Values estimated by a neural network for real and hypothetical materials:

LuBi6Ge5SbSe14 (Cm, #8) by ML-r2SCAN+rVV10 -> heat of formation -0.4 eV per atom
Y3V4Se12 (P21) by ML-DFT (r2SCAN) -> heat of formation -1.4 eV per atom
TeIn2Al2 (I4/mmm, #139) by ML-DFT (r2SCAN) -> heat of formation 0.0 eV per atom
GdGaSe2 (C2/c, #15) by ML-DFT (r2SCAN) -> heat of formation -1.4 eV per atom
La3CoInS7 (P63) by ML-DFT (r2SCAN) -> heat of formation -1.8 eV per atom
LiGe2P3 (Cmc2_1, #36) by ML-LAK -> heat of formation -0.2 eV per atom
Sr2Pt3 (Immm) by ML-DFT (r2SCAN) -> heat of formation -0.9 eV per atom
Cs8Au3HCl4 (R-3m, #166) by ML-r2SCAN+rVV10 -> heat of formation -1.3 eV per atom
C6H8GdNO9Se (P-1) by ML-r2SCAN+rVV10 -> heat of formation -1.0 eV per atom
Ti2PdAs2 (P6_3/mmc, #194) by ML-DFT (r2SCAN) -> heat of formation -0.8 eV per atom
Mg2Rh5B4 (Cmmm, #65) by ML-DFT (r2SCAN) -> heat of formation -0.5 eV per atom
VCoCa (P6_3/mmc, #194) by ML-DFT (r2SCAN) -> heat of formation 0.2 eV per atom